1. monolayer WSi2N4 on Sn(101): ML-r2SCAN+rVV10 unrelaxed work of separation 0.29 J/m²
2. R-3m NaErS2(0001) on F-43m GaP(110): ML-r2SCAN+rVV10 with HSE06 band edges (remark: 4f levels left out) valence offset (film less substrate) 1.22 eV
3. Li3Al2Tl3S3O15 (P-1): ML-r²SCAN mean electron effective mass 1.10 electron masses
4. MgTi2O4 (Cmcm): ML-GGA-PBEsol bulk modulus 203 GPa